Surrogate-model predictions for possibly hypothetical materials (not first-principles results)

BaLuMgAlO5 (Ima2, No. 46), calculated at 300 K
functional: ML-r2SCAN meta-GGA
Cv-weighted anharmonic phonon linewidth as % of frequency: 2.7

B12OS (R3m), at 300 K
functional: ML-r2SCAN+rVV10
Cv-weighted anharmonic phonon linewidth as % of frequency: 0.2

Li2MgGe (P-43m, No. 215), calculated at 300 K
functional: ML-r2SCAN meta-GGA
Cv-weighted anharmonic phonon linewidth as % of frequency: 4.3

CaMn2As2 (P-3m1, No. 164), calculated at 300 K
functional: ML-r2SCAN+rVV10
Cv-weighted anharmonic phonon linewidth as % of frequency: 0.9

Al3AsSe3 (Cm, No. 8), calculated at 300 K
functional: ML-r2SCAN+rVV10
Cv-weighted anharmonic phonon linewidth as % of frequency: 0.6

CsLiV5S2O18 (P4mm, No. 99), calculated at 300 K
functional: ML-r2SCAN+U
Cv-weighted anharmonic phonon linewidth as % of frequency: 3.7

Cs2Cd2Te3 (P212121, No. 19), calculated at 300 K
functional: ML-r2SCAN meta-GGA
Cv-weighted anharmonic phonon linewidth as % of frequency: 5.6

YZrO3 (P32, No. 145), calculated at 300 K
functional: ML-r2SCAN+U
Cv-weighted anharmonic phonon linewidth as % of frequency: 1.9